At the ML-r2SCAN level, the (110) surface of V4Ga2Tc5Ru5 (Cmmm) shows a r²SCAN adsorption energy of O of -1.60 eV.